Surrogate-model predictions

HfZrO4 [Pc], Cu-on-Hf substitution paired with Cu at a site normally held by Zr at nearest-neighbour distance, an ordered alloy by estimated HSE06 → binding energy (positive if they attract) (Cu_Hf(+1) + Cu_Zr(+1) → Cu_Hf–Cu_Zr(+2)) 0.93 eV
ZrSiO4 [I41/amd], Mo-on-Si substitution directly beside an interstitial Ni atom by ML-predicted HSE06 → complex binding energy with E_F at mid-gap 0.37 eV
4H-SiC, Pd in place of one C atom beside Ga on the Si site by ML-estimated HSE06 → binding energy for Ga_Si(0) + Pd_C(+3) → Ga_Si–Pd_C(+3) 1.95 eV
2H-MoS2 [P63/mmc], I substituting for S next to a N_i interstitial by ML-HSE06 → binding energy of the complex formed via I_S(+1) + N_i(-1) → I_S–N_i(0) 0.52 eV
2H-WSe2, Sr_W substitutional defect next to Na substituting for W by ML-predicted HSE06 → energy released by the reaction Na_W(0) + Sr_W(0) → Na_W–Sr_W(0) 2.29 eV
monoclinic HfO2 [P21/c], F on O's site next to Se on O's site by ML-HSE06 → binding energy (attraction positive) for F_O(0) + Se_O(-1) → F_O–Se_O(-1) 0.9 eV
2H-AlN, La-on-Al substitution immediately neighbouring one Sn atom in place of a host Al atom by ML-estimated HSE06 → binding energy when E_F lies at the conduction band's bottom 0.35 eV
BN [F-43m], Ga substituting for B paired with a single N atom replacing B at nearest-neighbour distance by ML-predicted HSE06 → energy released by the reaction Ga_B(0) + N_B(+1) → Ga_B–N_B(+1) 0.37 eV